The numbers that follow are not calculations or measurements: all are machine-learned estimates of what the specified method would give. Some random noise has been added.

Estimated r2SCAN+rVV10 | NbO(110) (niobium monoxide structure) coated with Cr(110), with a sheet density of 1.3e15 N atoms per cm² at the boundary (remark: this method has passed no lab check, and failed one on pairs that react) | relaxed separation work | 3.36 J/m²
Within estimated r2SCAN, the interfacial work of separation for Sr(111)/anti-CdI2-type Ta2C(01-11) with a sheet density of 5.0e14 N atoms per cm² between film and substrate (remark: not checked against measurements) comes to 1.79 J/m2.
We consider Bi(0001) on ZrSiO4(101) (zircon structure) with 6.8e14 B atoms per square centimetre trapped beneath the film (remark: this method failed a lab check: a work of adhesion's change between two substrates), for which the estimated r2SCAN+rVV10 work of separation is 1.3 J/m².
In this work, the interfacial work of separation (both surfaces relaxed, impurity retained by the one that binds it more strongly) for an overlayer of Sc(0001) on CrB-type VB(111) with 3.4 Cl atoms per square nanometre at the buried interface (remark: this method has passed no lab check, and failed one on pairs that react) at the estimated r2SCAN+rVV10 level is 3.04 J/m2.
For Rh(111) bonded to monazite-type LaPO4(010) with O at a dose of 8.1e14 cm^-2 in between (remark: this method failed a lab check: a work of adhesion's change between two substrates), the relaxed work of separation (cost per unit area of detaching the film, with the impurity on the more favourable face) expected from estimated r2SCAN+rVV10 is 0.80 J/m2.
Within the estimated r2SCAN+rVV10 approximation, the relaxed work of adhesion for an interface holding P at a coverage of 1.25 ML between Ga(010) and AlF3(10-10) (rhombohedral trifluoride structure) (remark: this method failed a lab check: a work of adhesion's change between two substrates) takes the value 0.4 J/m2.
[estimated r2SCAN] The relaxed work of separation (impurity left on the energetically preferred surface) for the W(110)/Si-ended Ti3SiC2(0001) (312 MAX structure) junction incorporating a sheet density of 1.2e15 H atoms per cm² (remark: not checked against measurements) is 1.7 J/m².
Going by estimated r2SCAN+rVV10, the work of separation after relaxation for α-MoB-type MoB(112) coated with Y(0001), with C at 12.1 atoms per nm² at the boundary (remark: this method has passed no lab check, and failed one on pairs that react) should be about 2.1 J/m2.
Here the work of adhesion (energy per area to part the interface into relaxed surfaces, leaving the impurity where the energy is lower) for Cu(001) deposited over 1.3e15 atoms/cm² of F on NbC(110) (rock salt structure) (remark: this method has passed no lab check, and failed one on pairs that react) is given by estimated r2SCAN+rVV10 as 1.5 J/m².
Question: For NiGe(111) (MnP structure) covered first with an amount of S equivalent to 1.00 ML and then with Ag(111) (remark: this method has passed no lab check, and failed one on pairs that react), what is the impurity-modified work of separation in estimated r2SCAN+rVV10? Answer: about 0.9 J/m².
The entry for the Bi(0001)-on-W-ended CuAl2-type W2B(001) interface carrying H at 1.43 monolayer coverage (remark: not checked against measurements) records the estimated r2SCAN interfacial work of separation (both surfaces relaxed, impurity retained by the one that binds it more strongly) as 1.1 J/m².
Our estimated r2SCAN estimate of the film-substrate work of separation (including relaxation, with the impurity remaining on the surface where it is more stable) for Al(111) on antifluorite-type Li2O(111) with Cl at an areal density of 6.3 nm^-2 between them (remark: not checked against measurements) is 0.3 J/m².
Based on estimated r2SCAN, the work of separation (relaxed, with the impurity staying on whichever surface gives the lower energy) for the RuAl(110)/Mg-ended KMgF3(001) (cubic perovskite structure) interface after the addition of Cl at a coverage of 0.44 ML (remark: not checked against measurements) is estimated at 0.0 J/m².
The relaxed work of separation (impurity left on the energetically preferred surface) that estimated r2SCAN assigns to a layer of Pb(001) on a substrate of Ti-ended 211 MAX-type Ti2AlC(0001) with Si at 1 monolayer coverage sandwiched between them (remark: not checked against measurements) is about 0.94 J/m2.
Property: relaxed film-substrate work of separation; system: the interface between Cu(111) and anti-rutile-type Ti2N(111) containing 9.3 B atoms per square nanometre (remark: this method has passed no lab check, and failed one on pairs that react); estimated r2SCAN+rVV10 value: about 3.77 J/m2.
For an interface holding a sheet density of 6.6e14 H atoms per cm² between Mo(110) and SrO-ended cubic perovskite-type SrTiO3(001) (remark: not checked against measurements), the relaxed film-substrate work of separation expected from estimated r2SCAN is about 0.54 J/m².
The value we adopt for the estimated r2SCAN+rVV10 work of adhesion (energy per area to part the interface into relaxed surfaces, leaving the impurity where the energy is lower) of a layer of Mo(110) on a substrate of Y2O3(110) (bixbyite structure) with H at 12.6 atoms per nm² sandwiched between them (remark: this method failed a lab check: a work of adhesion's change between two substrates) is 0.9 J/m2.
For the Pb(111)/X1 oxyorthosilicate-type La2SiO5(100) interface after the addition of B at a coverage of 1.20 ML (remark: not checked against measurements), we find the estimated r2SCAN work of separation (relaxed separated slabs minus the joined interface, per unit area, with the impurity on its preferred side) to be about 0.7 J/m².
